Task: estimate the ML-r2SCAN+rVV10 result for monoclinic TaNaOCl4 in P2_1/c.
Answer: hole effective mass 5.0 m_e

Task: estimate the ML model of a dielectric-dependent hybrid with spin–orbit coupling result for the NaTa0.25Sb0.75O3/NaSbO3 heterojunction, strained to Ca0.5Pb0.5Zr0.5Ge0.5O3 (001) (remark: this method failed a lab check).
Answer: E_v(first layer) - E_v(second layer) 0.12 eV

Task: estimate the ML-r2SCAN result for the (311) surface of YBi4Mg in F-43m.
Answer: γ_surf 0.31 J/m²

Task: estimate the ML-r2SCAN+rVV10 with HSE06 band edges result for Cr(110)/LaInO3(010) (orthorhombic perovskite structure).
Answer: Schottky barrier to the conduction band 1.00 eV